1. cubic magnesium niobium oxide Mg2Nb3O8 in No. 212: ML-DFT (r2SCAN) estimated E_gap 0.24 eV
2. monoclinic lithium manganese rhodium oxide Li6Mn7RhO16 in No. 5: ML-r²SCAN+U estimated E_gap 0.95 eV
3. orthorhombic C2SiY4 in No. 63: ML-r²SCAN+rVV10 estimated E_gap 0.00 eV
4. orthorhombic potassium strontium chromium fluoride KSrCrF6 in No. 74: ML-r²SCAN+U estimated E_gap 3.58 eV
5. triclinic scandium molybdenum nitride ScMo2N5 in No. 2: ML-DFT (r2SCAN) estimated E_gap 0.30 eV
6. orthorhombic terbium hafnium tantalum nitride TbHfTaN4 in No. 62: ML-r²SCAN+rVV10 (remark: 4f levels left out) estimated E_gap 1.03 eV
7. orthorhombic tantalum copper tin sulfide Ta3Cu3SnS12 in No. 28: ML-DFT (r2SCAN) estimated E_gap 0.04 eV
8. Ba4As2Se in I-42d: ML-r²SCANh estimated E_gap 1.96 eV